Machine-learning estimates, not calculations

formula	theory	remark	work of separation [J/m²]
Mo3Ga (100) on top of In (001)	estimated r2SCAN+rVV10	-	2.81
Mo3Ge (111) on top of In (101)	estimated r2SCAN+rVV10	-	2.91
Pd (111) on top of Ni2Ge (100)	estimated r2SCAN+rVV10	-	3.43
Pnma Ni2Si(101) on P63/mmc Ti(10-10)	estimated r2SCAN+rVV10	-	4.65
Nb3Te4 (10-10) on top of BeSiN2 (100)	estimated r2SCAN+rVV10	this method failed a lab check: work of separation	1.33
NbAu2 (10-10) on top of AlB2-type YSi2 (10-10)	estimated r2SCAN+rVV10	-	3.85
ThNi2 (10-10) on top of NbPd3 (001)	estimated r2SCAN+rVV10	-	4.52
Cu (001) coating on BaF2 (110)	estimated r2SCAN+rVV10	this method failed a lab check: a work of adhesion's change between two substrates	0.44